Surrogate-model predictions

- CuPd(110) on Nb2O5(100) (B-type pentoxide structure): estimated r2SCAN+rVV10 (remark: this method failed a lab check: a work of adhesion's change between two substrates) work of separation 1.08 J/m²
- cubic ScPd3(111) deposited on rhombohedral LaAlO3(0001): estimated r2SCAN+rVV10 (remark: this method failed a lab check: work of separation) work of separation 1.6 J/m²
- cubic Rh(111) deposited on orthorhombic CuTe(001): estimated r2SCAN+rVV10 work of separation 1.76 J/m²
- cubic TbZn(110) deposited on cubic RbH(100): estimated r2SCAN+rVV10 (remark: this method failed a lab check: work of separation) work of separation 0.77 J/m²